Surrogate-model predictions

Crystal  Symmetry  Case  Theory  Remark  Result
m-HfO2  -  Na on the Hf site beside Ca on the Hf site  surrogate HSE06  -  complex binding energy for total charge 0 1.13 eV
β-Ga2O3  -  Ca_Ga-Si_Ga pair  estimated HSE06  shallow levels aren't counted  location of ε(+1/0) above the valence band edge 0.53 eV
θ-Al2O3  C2/m  Mg replacing an Al atom next to a W atom occupying an Al site  ML-predicted HSE06  -  binding energy (positive if they attract) (Mg_Al(-1) + W_Al(0) → Mg_Al–W_Al(-1)) 0.07 eV
3C-SiC  F-43m, no. 216  interstitial vanadium complexed with substitutional Ge on the Si site  ML-HSE06  -  binding energy (positive if they attract) (Fermi level at the conduction band's bottom) -0.01 eV
HfZrO4  Pc  single B atom replacing Hf and Lu occupying one Zr site side by side, an ordered alloy  ML-predicted HSE06  shallow levels aren't counted  +1/0 thermodynamic level below the CBM 4.89 eV
w-AlN  -  nearest-neighbor pair of interstitial Li and substitutional In on the Al sublattice  ML-predicted HSE06  -  fixed-charge binding energy for In_Al(0) + Li_i(-1) → In_Al–Li_i(-1) 0.81 eV
m-ZrO2  -  nearest-neighbour pair of a single Li interstitial and C on the O sublattice  ML-estimated HSE06  -  pair binding energy at total charge +5 -0.24 eV
ZnO  P63mc  vacancy-mediated Mo diffusion, wurtzite, on Zn's site, paired with a vacancy of Zn, charge 0  ML-estimated r2SCAN  -  hopping barrier for long-range diffusion 1.7 eV
wurtzite GaN  -  complex of W on the Ga sublattice and one K atom in place of a host Ga atom at nearest-neighbour separation  surrogate HSE06  shallow levels aren't counted  +1/0 charge-state transition energy above the VBM 1.83 eV
diamond  -  nearest-neighbor pair of a Cl atom at an interstitial site and Be on the C site  ML-predicted HSE06  shallow levels aren't counted  charge transition level (0/-1) below the conduction band minimum 3.21 eV
diamond cubic Si  -  complex of S on the Si sublattice and the Pd-on-Si substitution at nearest-neighbour separation  surrogate HSE06  -  binding energy (attraction positive) for Pd_Si(0) + S_Si(+1) → Pd_Si–S_Si(+1) 1.54 eV
sphalerite ZnSe  -  Na interstitial beside interstitial H  ML-HSE06  -  equilibrium binding energy at the conduction band's bottom 0.76 eV
h-BN  -  Sc on B's site next to interstitial F  estimated HSE06  -  binding energy for all-neutral constituents 2 eV
hafnon (HfSiO4)  -  extra C atom between lattice sites next to the Mo_Hf substitutional defect  ML-estimated HSE06  shallow levels aren't counted  transition level for +2/+1 relative to the VBM 2.72 eV